Estimates, from a fitted model

# ML-estimated energy of formation [eV/atom]; ML-estimated volume per atom [Å³]
Cs2NaPrCl6: -2.49 32.2
K3ReN2O10: -1.26 15.76
RbAg2Te2: -0.50 30.1
KP10: -0.16 22.7
Sr2C: -0.01 29.7
GdPt5: -0.58 17.63
Nd0.25Er0.75CoO2.985: -2.65 10.44
Co0.06Be0.94Br2 (#62): -1.18 26.3
Yb6V2Si6MoO29: -3.23 12.10
SbRuO4: -1.36 11.05
sodium hexabromorhenate (Na2ReBr6): -1.06 29.8
Sr2H19: -0.09 9.67
Ge3N: 0.04 17.60
PrO4: -1.99 13.73
Hf2P: -1.11 18.13
Rb5I3Br8: -1.32 39.9
GeOs2: 0.11 14.17
Cs2RbLaBr6: -2.17 43.3
Cu3AuGe2: -0.01 14.47
Sn2GeO4: -1.66 16.19
terbium trialuminide (TbAl3): -0.46 19.54
LaInNi4: -0.38 15.58
ScSi3: -0.39 15.98
Sr(CLi)2·Li2C: -0.10 13.89